Output of a DFT surrogate (not first-principles results).

compound, space group, functional, bulk elastic modulus [GPa]
cubic IrTaHf2, "Fm-3m, cubic", ML-r²SCAN, 183
tau-boride Co21Nb2B6, -, ML-r²SCAN, 240
tetragonal CoIn10La10Ba2, "P4/mmm, tetragonal", ML-r²SCAN, 41
orthorhombic SrLa2In5GePt5, "Amm2, orthorhombic", ML-r²SCAN, 97
rhombohedral GaKNiTi, "R-3, rhombohedral", ML-r²SCAN, 29
orthorhombic Mg2AsO3, "Pbca, orthorhombic", ML-r2SCAN+U, 96
rhombohedral PtRu2Sr4, "R-3m, rhombohedral", ML-r²SCAN, 33
monoclinic Pt4PdMn5, "C2/m, monoclinic", ML-r²SCAN, 168